Machine-learning estimates (not simulated directly).

With ML-r²SCAN with HSE06 band edges, we obtain for gallium incorporated on the germanium sublattice in AuRb3Ge4 [Pmmn] (under the most favorable growth conditions for the defect) (remark: further charges may be stable) a defect formation energy at mid-gap of 0.50 eV.
With ML-r²SCAN+rVV10 with HSE06 band edges, we obtain for Y on O's site in YAsO4 [P-1] (in the growth that favours it most) (remark: further charges may be stable) a defect formation energy at mid-gap of 4.74 eV.
Calculations on a missing phosphorus atom in AlZnPS [R3m] (under the most favorable growth conditions for the defect) with ML-r²SCAN with HSE06 band edges (remark: further charges may be stable) yield a defect formation energy at mid-gap of 3.16 eV.
With ML-r²SCAN+rVV10 with HSE06 band edges, we obtain for hydrogen in an interstitial position in germanium disulfide (GeS2) [I41/acd] (under the most favorable growth conditions for the defect) (remark: further charges may be stable) a defect formation energy at mid-gap of 1.32 eV.
With an ML model of the study of a defect (r²SCAN+rVV10, against HSE06's band edges), we obtain for copper in an interstitial position in Bi8Se9S3 [P-1] (remark: further charges may be stable) an E_form (mid-gap Fermi level, growth conditions favoring the defect) of 0.00 eV.
With ML-r²SCAN with HSE06 band edges, we obtain for carbon in an interstitial position in SnTe3O8 [Ia-3] (under the most favorable growth conditions for the defect) (remark: further charges may be stable) a defect formation energy at mid-gap of 2.95 eV.
Calculations on indium incorporated on the cadmium sublattice in Cd4Te3Se [R3m] (under the most favorable growth conditions for the defect) with ML-r²SCAN+rVV10 with HSE06 band edges (remark: further charges may be stable) yield a defect formation energy at mid-gap of -0.18 eV.
With ML-r²SCAN with HSE06 band edges, we obtain for a bismuth interstitial in BiLiTe2 [Cc] (under the most favorable growth conditions for the defect) (remark: further charges may be stable) a defect formation energy at mid-gap of 1.22 eV.
With ML-r²SCAN with HSE06 band edges, we obtain for C on P's site in MgZnGe2P4 [I-4] (in the growth that favours it most) (remark: further charges may be stable) a defect formation energy at mid-gap of 2.12 eV.
With ML-r²SCAN with HSE06 band edges, we obtain for Ca on Hf's site in HfO2 [Pca21] (in the growth that favours it most) (remark: further charges may be stable) a defect formation energy at mid-gap of -0.19 eV.
With ML-r²SCAN with HSE06 band edges, we obtain for Na on Ca's site in Ca6Zr7Tc(BO3)14 [P1] (in the growth that favours it most) (remark: further charges may be stable) a defect formation energy at mid-gap of -0.14 eV.
Calculations on a missing magnesium atom in InMg3AgS5 [P1] (under the most favorable growth conditions for the defect) with ML-r²SCAN with HSE06 band edges (remark: further charges may be stable) yield a defect formation energy at mid-gap of 1.71 eV.
Calculations on interstitial Cl in InGa7Sb8 [F-43m] with an ML model of the study of a defect (r²SCAN+rVV10, against HSE06's band edges) (remark: further charges may be stable) yield an E_form (mid-gap Fermi level, growth conditions favoring the defect) of 2.34 eV.
Calculations on selenium incorporated on the tellurium sublattice in PbTe3 [P-421m] (under the most favorable growth conditions for the defect) with ML-r²SCAN with HSE06 band edges (remark: further charges may be stable) yield a defect formation energy at mid-gap of 0.06 eV.
Calculations on calcium incorporated on the sodium sublattice in Na2KBO3 [Pmmn] (under the most favorable growth conditions for the defect) with ML-r²SCAN with HSE06 band edges (remark: further charges may be stable) yield a defect formation energy at mid-gap of 0.03 eV.
With ML-r²SCAN+rVV10 with HSE06 band edges, we obtain for potassium incorporated on the barium sublattice in Sc2BaTe4 [Pnma] (under the most favorable growth conditions for the defect) (remark: further charges may be stable) a defect formation energy at mid-gap of -0.26 eV.